Calculated results with some random noise added

formula	symmetry	system	functional	remark	result
α-aluminum oxide	-	Ca-vacancy pair (Ca_Al–V_Al)	approximate HSE06	Ca_Al–v_Al(+2) can rearrange into a lower defect; the host may rearrange around Ca_Al–v_Al(+2); Ca_Al–v_Al can rearrange into a lower defect; v_Al(+2) can rearrange into a lower defect; the host may rearrange around v_Al(+2); v_Al can rearrange into a lower defect	complex binding energy (Ca_Al[0] + V_Al[+2] -> (Ca_Al–V_Al)[+2], isolated defects minus complex) 1.3 eV
monoclinic HfO2	P21/c	Sc on Hf's site next to Sn on Hf's site	approximate HSE06	-	complex binding energy (neutral pair from neutral constituents, isolated defects minus complex) 0.11 eV
wurtzite GaN	P63mc	B on Ga's site next to Be on Ga's site	approximate HSE06	-	acceptor ionization energy (0/−1) 1.22 eV
HfZrO4	Pc	Al on Hf's site next to La on Hf's site, an ordered alloy	approximate HSE06	-	complex binding energy (EF at midgap, isolated defects minus complex) -0.59 eV
β-silicon nitride	P6_3/m	Hf-vacancy pair (Hf_Si–V_N)	approximate HSE06	-	complex binding energy (neutral pair from neutral constituents, isolated defects minus complex) 2.22 eV
carbon	Fd-3m	Si-vacancy pair (Si_C–V_C)	approximate HSE06	-	complex binding energy (Si_C[0] + V_C[+1] -> (Si_C–V_C)[+1], isolated defects minus complex) 4.38 eV
BN	F-43m	O on N's site next to a vacancy of N	approximate HSE06	O_N–v_N(-2) can rearrange into a lower defect; O_N–v_N(-2) has rearranged away from the named sites; O_N–v_N can rearrange into a lower defect; at or just beyond a band edge in HSE06	E(0/−2) - E_VBM 6.15 eV
bixbyite In2O3	Ia-3	Hf on In's site next to Ti on In's site	approximate HSE06	-	complex binding energy (Hf_In[+1] + Ti_In[+1] -> (Hf_In–Ti_In)[+2], isolated defects minus complex) -0.62 eV